According to ML-r²SCAN+rVV10, Pm-3m Ti3InN(100) on I4/mcm BaTe2(112), fit 3 (remark: this method failed a lab check) has a W_sep of 1.76 J m⁻².
At the ML-r²SCAN with HSE06 band edges level, TiH2/InAlAs2(110) (remark: this method failed a lab check) shows a barrier height ΦBn of 0.36 eV.
At the ML-r²SCAN+U level, Zr2CrTa2O8 [P-1, No. 2] shows a CBM effective mass of 3.0 m0.
At the ML-r²SCAN+rVV10 with HSE06 band edges level, Pt(111) on LiAlO2(100) (γ-LiAlO2 structure) shows a barrier height ΦBn of 3.26 eV.
At the ML-r2SCAN meta-GGA level, SrCaMg2Ge2 [P-3m1, No. 164] (remark: without LO-TO splitting) shows a top zone-centre optical mode of 290 cm-1.
At the ML-r2SCAN meta-GGA level, the (0001) facet of HfAuGa [P-6m2, No. 187] shows an E_surf of 1.69 J m⁻².
At the ML-r²SCAN with HSE06's shift level, Hf0.69Si0.19Ba0.12O1.88 glass (remark: a learned potential made the glass; this method failed a lab check) shows an estimated optical gap E_opt from Tauc extrapolation of 5.69 eV.
According to ML-r²SCAN+rVV10, I-43d Sc4C3(100) covered by Fd-3m ZnGa2O4(111) (remark: this method failed a lab check) has a W_sep of 3.58 J m⁻².
According to ML-HSE06 + spin-orbit coupling, AlAs0.4375Sb0.5625/Cd0.0625Mg0.9375Se on InAs0.4375P0.5625(001) (remark: this method failed a lab check) has a conduction band offset of Cd0.0625Mg0.9375Se with respect to AlAs0.4375Sb0.5625 of -0.20 eV.
At the ML-r²SCAN with HSE06's shift level, Si0.83Zr0.17OxNy glass (N/(N+O) = 0.85) (remark: a learned potential made the glass; this method failed a lab check) shows an estimated optical gap E_opt from Tauc extrapolation of 3.52 eV.
According to ML-DD-RSH-CAM, a Mn-on-F antisite defect (Mn_F) in MnTa2F12 [R-3, No. 148] (remark: further charges may be stable) has a (0/+) donor level above the valence band of 5.90 eV.
At the ML-HSE06 + spin-orbit coupling level, the Ge–In0.4375Al0.0625Ga0.5P heterointerface, strained to Si0.3125Ge0.6875 (001) (remark: this method failed a lab check) shows a conduction band offset of In0.4375Al0.0625Ga0.5P with respect to Ge of 0.19 eV.
At the ML-r²SCAN+U level, Bi2Tl2Al2O9 [Pbam, No. 55] shows a shear modulus μ of 47.5 GPa.
According to ML-r2SCAN meta-GGA, the (001) facet of C17H18N2O [P2_1, No. 4] has an E_surf of 0.04 J m⁻².
At the ML-r2SCAN meta-GGA level, ZnC2PN5 [P2_1, No. 4] shows a bulk elastic modulus of 35.1 GPa.
According to ML-r²SCAN+rVV10, amorphous As53Ge16Se31 (remark: a learned potential made the glass) has a density ρ of 4.60 g/cm³.
According to an ML model of a learned potential, Ta0.59Y0.27Sr0.14O2.02 glass has a density ρ of 6.09 g/cm³.
According to ML-r²SCAN and HSE06, CuAuF5 [P-1, No. 2] has a high-frequency relative permittivity of 2.81.
According to ML-r2SCAN meta-GGA, BeCu on CdTe(110) has a γ_int of 1.27 J m⁻².
At the ML-r²SCAN+rVV10 level, the (100) facet of Fr2ReI6 [P4/mnc, No. 128] (from the bulk band edges) shows an ionisation energy of 5.66 eV.
At the ML-r2SCAN meta-GGA level, Ir4Ga5P [I4/m, No. 87] shows a bulk resistivity at room temperature of 32.0 μΩ-cm.
According to ML-r²SCAN+rVV10, K2LiP [P1, No. 1] has a hole effective mass mh* of 4.6 m0.
According to ML-HSE06 + spin-orbit coupling, the Al0.5Ga0.5As0.8125P0.1875–AlxGa1−xAs (x = 0.75) heterointerface, strained to GaAs (001) (remark: this method failed a lab check) has a valence band offset of Al0.5Ga0.5As0.8125P0.1875 with respect to Al0.75Ga0.25As of 0.08 eV.
According to ML-r²SCAN+rVV10, 2L-Co3Se4 (remark: this method failed a lab check) has a work of separation W_sep of 0.461 J m⁻².